Estimated by a model fitted to DFT

ML-HSE06 predicts that the -2 state of the interstitial Ge atom in ZrO2 (tetragonal) has a migration barrier of 1.11 eV.
ML-predicted r2SCAN gives diffusing F interstitials [+1] in Al2O3 in C2/m (θ-phase) a migration barrier of 1.38 eV.
surrogate HSE06 gives the interstitial Cr atom, q = +2 in BN in P63/mmc (hexagonal) an activation energy for migration of 0.47 eV.
ML-predicted HSE06 gives Hf migration by the interstitial mechanism in InGaAs2 in P-4m2 (ordered zinc-blende, charge +2) a rate-limiting migration barrier of 1.37 eV.
ML-predicted r2SCAN predicts that Cu interstitial, q = +1 in orthorhombic YF3 has a long-range migration barrier of 1.13 eV.
surrogate r2SCAN gives the +1 state of interstitially diffusing Ni in germanium a migration enthalpy of 0.12 eV.
surrogate r2SCAN predicts that the +1 state of diffusing Co interstitials in rhombohedral LiTaO3 has a migration energy of 1.34 eV.
surrogate r2SCAN gives the In interstitial in charge state +1 in GeO2 (rutile) a long-range migration barrier of 0.74 eV.
ML-r2SCAN gives migration of interstitial O in GaN in P63mc (wurtzite, charge -2) a long-range migration barrier of 1.43 eV.
surrogate r2SCAN gives Fe hopping via vacancies in TiO2 in I41/amd (anatase, on Ti's site, paired with a vacancy of Ti, charge -4) a hopping barrier for long-range diffusion of 2.26 eV.
estimated HSE06 predicts that P in interstitial configuration [+1] in zinc-blende GaSb has a migration energy of 0.67 eV.
surrogate HSE06 predicts that migration of interstitial Cr in SiO2 in P3221 (α-quartz, charge +3) has an energy barrier for diffusion (excluding formation) of 0.5 eV.